Estimates for ideal, clean interfaces

Compound & Method & Separation work [J/m²] \\
\hline
AgLaOS(001) on top of KMgF$_3$(100) & ML-predicted r2SCAN+rVV10 & 0.72 \\